Neural-network predictions for materials that may not exist:

Compound, Functional, Remark, W_sep (unrelaxed) [J/m2]
"a-HfO2 with a largely disordered NbPt overlayer, with 2 interfacial O atoms per nm²", ML-r2SCAN, a learned potential made the glass, 3.71
"a-Al2O3 with a Nb3Ag overlayer, with 2 interfacial O atoms per nm²", ML-r2SCAN, a learned potential made the glass, 1.95
a-HfSiO4 with a Tl overlayer, ML-r2SCAN, a learned potential made the glass, 0.23
a-SiO2 with a crystalline Nb3Ru overlayer, ML-r2SCAN, a learned potential made the glass, 2.17
a-SiO2 with a crystalline NbVC2 overlayer, ML-r2SCAN, a learned potential made the glass, 0.66
a-SiO2 with a Sb3Ba overlayer, ML-r2SCAN, a learned potential made the glass, 0.85
a-Al2O3 with a Ni3Au overlayer, ML-r2SCAN, a learned potential made the glass, 0.95
a-SiO2 with a crystalline V3La overlayer, ML-r2SCAN, a learned potential made the glass, 2.67
"a-ZrO2 with a largely disordered Hf3Cu overlayer, with 7 interfacial O atoms per nm²", ML-r2SCAN, a learned potential made the glass, 3.88
a-ZrO2 with a V3Al overlayer, ML-r2SCAN, a learned potential made the glass, 2.94
crystalline Au3Ta on amorphous ZrO2, ML-r2SCAN, a learned potential made the glass, 2.29
a-Al2O3 with a CdCo overlayer, ML-r2SCAN, a learned potential made the glass, 0.48
a-HfO2 with a Ni3Tl overlayer, ML-r2SCAN, a learned potential made the glass, 0.65
a-SiO2 with a Zn3Ba overlayer, ML-r2SCAN, a learned potential made the glass, 1.60
a-SiO2 with an AlCr overlayer, ML-r2SCAN, a learned potential made the glass, 0.69
a-HfO2 with a crystalline IrTa overlayer, ML-r2SCAN, a learned potential made the glass, 3.81